formula  method  mass density [g/cm^3]
amorphous Si–Sb–Se–S (20 at.% Si, 32 at.% Sb, 10 at.% Se and 38 at.% S)  an ML model of a learned potential  3.4
amorphous Si49Al33Ta18 oxide  an ML model of a learned potential  3.3
amorphous Al55Si38Sr7 oxynitride with 8% N  an ML model of a learned potential  2.8
amorphous Si49La46Y5 oxynitride with 38% N  an ML model of a learned potential  4.9
amorphous titanium strontium barium oxide (Sr/(Ti+Sr+Ba) = 0.44, Ba/(Ti+Sr+Ba) = 0.07)  an ML model of a learned potential  4.3
amorphous As–Sb–Te–Se (26 at.% As, 18 at.% Sb, 9 at.% Te and 47 at.% Se)  an ML model of a learned potential  4.8
amorphous SiAlLaON (15.2 at.% Si, 13.2 at.% Al, 11.6 at.% La, 44.3 at.% O and 15.6 at.% N)  an ML model of a learned potential  4.1
amorphous yttrium lanthanum silicon oxide (La/(Y+La+Si) = 0.33, Si/(Y+La+Si) = 0.24)  an ML model of a learned potential  5.0